# Output of a DFT surrogate for known or invented materials (not first-principles results)

With ML-r²SCAN with HSE06 band edges, we obtain for NbNi3 on top of AlSb (001) (remark: this method failed a lab check) an electron barrier of 1.0 eV.
Calculations on Ti3Cu4 on top of AlGaN2 (000-1) with ML-r²SCAN with HSE06 band edges (remark: this method failed a lab check) yield an electron barrier of 1.4 eV.
Calculations on TiAl2 on top of H-terminated diamond (001) with ML-r²SCAN with HSE06 band edges (remark: this method failed a lab check) yield an electron barrier of 4.9 eV.
With ML-r²SCAN with HSE06 band edges, we obtain for TaV2 on top of BeTe (001) (remark: this method failed a lab check) an electron barrier of 2.0 eV.